{"formula": "Mg₃Zn₃IrSeF₂", "sg": "Pm3̄m", "xc": "ML-r2SCAN", "r.m.s. Fermi speed [×10⁵ m/s]": 6.34}
{"formula": "Sr₃Ni₃Zn", "sg": "I4₁/a", "xc": "ML-r2SCAN", "r.m.s. Fermi speed [×10⁵ m/s]": 3.25}
{"formula": "Ca₂CoMg₃B₄", "sg": "P4̄m2", "xc": "ML-r2SCAN", "r.m.s. Fermi speed [×10⁵ m/s]": 3.96}
{"formula": "Sc24Cr15Si3C2", "sg": "P4mm", "xc": "ML-r2SCAN", "r.m.s. Fermi speed [×10⁵ m/s]": 1.58}